Machine-learning estimates, not calculations

[ML-predicted HSE06] monoclinic HfO2, copper–aluminum defect pair (Cu_i–Al_Hf): binding energy (positive if they attract) (Al_Hf(-1) + Cu_i(-1) → Al_Hf–Cu_i(-2)) = 0.47 eV
[estimated HSE06] 3C-SiC (F-43m), Pt on Si's site next to interstitial Co (remark: shallow levels aren't counted): transition level above valence band (+2/+1) = 0.15 eV